These calculated values have been blurred a little, so none is exact

[approximate HSE06] GaP (F-43m), Ti migration by the interstitial mechanism, zinc-blende, charge +1, unpaired electrons: 3: barrier to long-range migration in three dimensions = 1.33 eV
[approximate HSE06] baddeleyite (zirconium dioxide), oxygen–zirconium divacancy (remark: v_Zr can rearrange into a lower defect): E_b for v_O[2+] + v_Zr[4-] ⇌ (v_O-v_Zr)[2-] (energy released on pairing) = 3.08 eV
[approximate HSE06] quartz (silica) (#154), defect pair of P on the Si site and a missing O atom (remark: P_Si–v_O(+3) may not be converged; the host may rearrange around P_Si–v_O(+2)): trap level E_t − E_v (2+/3+) = 1.07 eV
[approximate HSE06] cubic Sc2O3 (Ia-3), N on O's site next to a vacancy of Sc: trap level E_t − E_v (4-/3-) = 3.67 eV
[approximate HSE06] 4H-silicon carbide, defect pair of Si on the C site and a missing C atom (remark: Si_C–v_C(-2) can rearrange into a lower defect; Si_C–v_C can rearrange into a lower defect): trap level E_t − E_v (2-/-) = 3.18 eV
[approximate HSE06] C (Fd-3m), S on C's site next to S on C's site: trap level E_t − E_v (+/2+) = 3.31 eV
[approximate r2SCAN] GaN (P63mc), Al migration by the vacancy mechanism, wurtzite, on Ga's site, paired with a vacancy of Ga, charge -3: energy barrier for migration within the (0 0 1) plane = 2.53 eV
[approximate HSE06] alpha-aluminum oxide (#167), defect pair of C on the Al site and La on the Al site (remark: C_Al–La_Al(-3) has rearranged away from the named sites; C_Al–La_Al(-4) has rearranged away from the named sites; the host may rearrange around C_Al–La_Al(-4); C_Al–La_Al(-4) may not be converged): trap level E_t − E_v (4-/3-) = 6.38 eV
[approximate HSE06] zinc-blende boron nitride (#216), Ge_i migration, net charge 0: barrier to long-range migration in three dimensions = 6.33 eV
[approximate HSE06] CuAu-I ordered InGaAs2 (P-4m2), Si on In's site next to a vacancy of In, an ordered alloy (remark: v_In can rearrange into a lower defect): E_b for E_F = E_v + E_g/2 (energy released on pairing) = -0.17 eV
[approximate HSE06] bixbyite indium(III) oxide, defect pair of Hf on the In site and Mg on the In site: trap depth E_c − E_t (0/+) = 2.17 eV
[approximate HSE06] ordered Hf0.5Zr0.5O2 (#7), defect pair of N on the O site and Si on the Hf site, an ordered alloy (remark: some electrons of Si_Hf(-2) may be the host's own): E_b for n-type limit, E_F = E_c (energy released on pairing) = -1.17 eV
[approximate HSE06] aluminum nitride (AlN), defect pair of Ge on the Al site and Hf on the Al site: E_b for neutral pair from neutral constituents (energy released on pairing) = 1.76 eV
[approximate HSE06] diamond-cubic Ge (Fd-3m), Ga on Ge's site next to N on Ge's site: trap level E_t − E_v (2-/-) = 1.03 eV
[approximate HSE06] monoclinic gallium(III) oxide, defect pair of Be on the Ga site and C on the O site: E_b for neutral pair from neutral constituents (energy released on pairing) = 1.16 eV
[approximate HSE06] monoclinic HfO2 (P21/c), Mg on Hf's site next to interstitial H: E_b for Mg_Hf[2-] + H_i[-] ⇌ (Mg_Hf-H_i)[3-] (energy released on pairing) = -0.59 eV
[approximate HSE06] zircon-type ZrSiO4, defect pair of P on the Si site and a missing Si atom (remark: the host may rearrange around P_Si–v_Si(+2); P_Si–v_Si(+1) can rearrange into a lower defect; the host may rearrange around P_Si–v_Si(+1); P_Si–v_Si can rearrange into a lower defect; a lower state of P_Si–v_Si(+2) may be missing): trap level E_t − E_v (+/2+) = 0.65 eV